Estimates, from a fitted model

For each compound: ML-estimated electron effective mass [m₀]; ML-estimated heat of formation [eV per atom]; ML-estimated coefficient of thermal conductivity [W/m·K]
Zn0.05Ba0.95Te 0.416 -1.9 2.35
RbBa<sub>2</sub>I<sub>5</sub> 0.53 -2.0 0.60
KTbTe<sub>2</sub> 0.492 -1.6 1.85
SnTe<sub>0.15</sub>Se<sub>0.85</sub> 0.159 -0.41 0.81
Sr<sub>3</sub>P<sub>2</sub> 0.423 -1.2 1.77
Cd<sub>2</sub>In<sub>2</sub>Se<sub>5</sub> 0.116 -0.64 1.51
Cd<sub>1.15</sub>In<sub>1.7</sub>Sn<sub>0.0225</sub>Zr<sub>0.1275</sub>O<sub>4</sub> 0.229 -1.8 4.47
BiGaMgO<sub>4</sub> 0.61 -2.1 2.92
Cd<sub>1.4065</sub>Mg<sub>0.0435</sub>In<sub>1.1</sub>Sn<sub>0.45</sub>O<sub>4</sub> 0.198 -1.7 4.00
Rb3AsSe3 1.54 -1.1 0.67